Neural-network predictions (not first-principles results)

[ML-r²SCAN] a-Sc₀.₈₁Te₀.₁₉O₁.₁N₀.₃₃ (remark: a learned potential made the glass): energy of formation = -2.57 eV/atom